Neural-network predictions for possibly hypothetical materials (not calculations):

Hg1 Ti2 (No. 139)
functional: ML-r2SCAN
estimated band gap: 0.0 eV